intermetallic TiSrMo (C2/m) / ML-DFT (r2SCAN) / cohesive energy E$_{c}$: 3.9 eV/atom
CaCu$_{4}$B (calcium copper boride) (P6/mmm) / ML-DFT (r2SCAN) / cohesive energy E$_{c}$: 4.1 eV/atom
La$_{4}$Bi$_{2}$O$_{5}$F$_{5}$ (P$\bar{4}$3m) / ML-DFT (r2SCAN) / cohesive energy E$_{c}$: 5.9 eV/atom
Sr$_{4}$Sc$_{3}$S$_{8}$ (strontium scandium sulfide) (I4/mmm) / ML-DFT (r2SCAN) / cohesive energy E$_{c}$: 5.1 eV/atom
Y$_{3}$NiZn$_{3}$Si$_{2}$ (yttrium nickel zinc silicide) (P$\bar{6}$2m) / ML-DFT (r2SCAN) / cohesive energy E$_{c}$: 4.1 eV/atom
Ca3C16ICl (R3m) / ML-r2SCAN+rVV10 / cohesive energy E$_{c}$: 6.8 eV/atom
Ni$_{3}$IrS (nickel iridium sulfide) (Cmcm) / ML-DFT (r2SCAN) / cohesive energy E$_{c}$: 4.9 eV/atom
C$_{14}$H$_{12}$F$_{3}$PO$_{4}$ (P$\bar{1}$) / ML-r2SCAN+rVV10 / cohesive energy E$_{c}$: 5.0 eV/atom
Ag2(SO4)3 (C2/c) / ML-DFT (r2SCAN) / cohesive energy E$_{c}$: 3.8 eV/atom
Zn$_{2}$Ni$_{3}$PN$_{3}$ (R3m) / ML-DFT (r2SCAN) / cohesive energy E$_{c}$: 4.0 eV/atom
MnTi$_{2}$O$_{6}$ (manganese titanium oxide) (C2/m) / ML-DFT (r2SCAN) / cohesive energy E$_{c}$: 6.2 eV/atom
Ba$_{2}$Sr$_{4}$Al$_{12}$Te$_{21}$O$_{3}$ (P$\bar{4}$2m) / ML-r2SCAN+rVV10 / cohesive energy E$_{c}$: 4.1 eV/atom